Estimated by a model fitted to DFT

| crystal | functional | separation work [J/m^2] |
|---|---|---|
| YF3(010) (Pnma) with a Ba2ZrS4(001) (I4/mmm) overlayer | ML-predicted r²SCAN+rVV10 | 0.3 |